ML-HSE06+SOC predicts that a GaAs0.8125P0.1875/Al0.6875Ga0.3125As heterostructure, coherently strained to (001)-oriented AlAs0.75P0.25 (remark: this method failed a lab check) has an electron barrier from the first layer into the second of 0.06 eV.
ML-HSE06+SOC gives In0.75Al0.25As/AlSb on InAs(001) (remark: this method failed a lab check) an electron barrier from the first layer into the second of 1.06 eV.